Estimates, from a fitted model

For each compound: ML-estimated average atomic volume [Å³]; ML-estimated Debye characteristic temperature [K]
KLa₂HO₃: 16.57 327
KCdZrF₇: 14.89 289
GdInS2O: 19.53 271
Sr2Si2NiF2O6: 13.20 473
K₃FeAs₂O₈: 15.14 344
LiFe₂AuSe₂I₁₈: 38.4 113
Na₂Ce₅Sn₇: 29.2 200
SrAg₈Ni₄: 16.75 254
VCo₂Ge: 11.97 380
Na₂Ca₂P₃O₁₀: 12.82 488
Ia-3 GeS3O8: 14.90 287
Cs2Hg2PdBr8: 33.7 108
MgZnV₂O₇: 12.57 426
Cs2HIO: 32.6 111
Ag₂VAs₂O₈: 13.01 303
Yb₂B₅Os₃: 12.83 332